Cu2S in P43212, Mn on Cu's site by ML-r2SCAN with HSE06 band edges (remark: further charges may be stable) → (+1/0) donor level above the valence band 1.40 eV
Ga2HfS6Zn in #12 by ML-DFT-r2SCAN → bulk modulus 28.3 GPa
MgGa5O8 in F-43m by ML-r2SCANh → estimated energy band gap 0.00 eV
In0.3125Al0.5Ga0.1875As0.0625P0.9375/GaAsP (50% P) heterostructure on GaP(001) by ML-HSE06 + SOC (remark: this method failed a lab check) → band offset CBM(GaAs0.5P0.5) − CBM(In0.3125Al0.5Ga0.1875As0.0625P0.9375) 0.38 eV
β-Al1.25In0.25Ga0.5O3/β-Al1.5In0.25Ga0.25O3 on β-Al0.25Ga1.75O3(001) by an ML model of a dielectric-dependent hybrid + SOC (remark: this method failed a lab check) → band offset CBM(β-Al1.5In0.25Ga0.25O3) − CBM(β-Al1.25In0.25Ga0.5O3) 0.22 eV
Ba2Mg4Pd6Si3 in #166 by ML-DFT-r2SCAN → modulus of rigidity 28.2 GPa
AgAlMgTe3 in #20 by ML-r2SCAN+rVV10 → bulk modulus 44.9 GPa
interface between vanadium monoboride and boron arsenide (001) by ML-r2SCAN with HSE06 band edges (remark: this method failed a lab check) → φ_Bn 1.21 eV
amorphous Si32Te62Se6 by ML-r2SCAN with HSE06's shift (remark: a learned potential made the glass; this method failed a lab check) → estimated E_g (Tauc) 1.18 eV
CaYAlZrO6 in P-1 by ML-DFT-r2SCAN → formation energy -3.59 eV atom⁻¹
interface between ZrW2 and aluminum nitride (10-10) by ML-DFT-r2SCAN → interfacial energy γ 2.27 J/m²
GeN6Sr7 in #60, C atom occupying a N lattice site (CN) by ML-DFT-HSE06 (remark: further charges may be stable) → (0/-1) acceptor level above the valence band 1.43 eV